Crystal & Space group & Functional & Electronic polarisability [Å³ per formula unit] \\
\hline
BiSiCl₇ & P2₁, No. 4 & ML-DFT-r2SCAN & 26.1 \\
SnMgSr₂O₆ & R3, No. 146 & ML-DFT-HSE06 & 15.3 \\